Neural-network predictions for real and hypothetical materials:

ML-r2SCAN+rVV10 with HSE06 band edges predicts that monolayer MoSSe (Se side down) in contact with VS2 (remark: this method failed a lab check) has an n-SBH of 1.7 eV.
ML-r2SCAN+rVV10 with HSE06 band edges gives monolayer BiOI in contact with Ta(111) (remark: this method failed a lab check) an n-SBH of -0.7 eV.